Surrogate-model predictions

Task: estimate the estimated DFT-r2SCAN result for beryllium hopping between interstitial positions in orthorhombic disilicon dinitride oxide (q = 0).
Answer: migration barrier 1.2 eV